# Neural-network predictions for possibly hypothetical materials

Calculations on Al1 Au1 Ce2 in P4/mmm with ML-r²SCAN yield an interband imaginary permittivity ε″ at 0.75 eV of 49.
With ML-r²SCAN, we obtain for Al1 Sb3 Y4 in P6_3/mmc a F_vib(1000 K) of -451 meV atom⁻¹.
Calculations on Co1 Sc1 Si1 in Pnma with ML-r²SCAN yield an elastic stiffness constant C66 of 101 GPa.
With ML-r²SCAN, we obtain for F6 Ga1 K1 Te1 in P3 a hole eff. mass (ab plane) of 11 m_e.
Calculations on Al1 Mg14 Mn1 O16 in P4/mmm with ML-r²SCAN yield an ωLO,max at Γ of 714 1/cm.
Calculations on Ge4 I3 K3 Na1 O24 Sc9 in P-1 with ML-r²SCAN yield a density ρ of 4.0 g/cc.
With ML-r²SCAN with spin–orbit coupling, we obtain for Cs3 Sc1 Se6 Y2 in C2/m a linear-in-k valence-band spin-splitting parameter of 0.000 eV Å.
With ML-r²SCAN with spin–orbit coupling, we obtain for Ag1 Br4 F2 Rb2 Rh1 in C2/c a conduction-band spin splitting of 0 meV.